Estimated by a model fitted to DFT

Task: estimate the surrogate HSE06 result for a K atom at an interstitial site beside an Al_Hf substitution in polar orthorhombic HfO2 (Pca21).
Answer: fixed-charge binding energy (q = +1) 0.65 eV

Task: estimate the ML-predicted HSE06 result for Bi on C's site next to F on C's site in 4H-SiC.
Answer: binding energy (positive if they attract) (between neutral defects) 2.4 eV

Q: What does surrogate HSE06 give for the Cr_i defect with a single P atom replacing Si as its nearest neighbour in quartz (SiO2) (P3221)?
A: The binding energy, neutral complex from neutral partners is 1.94 eV.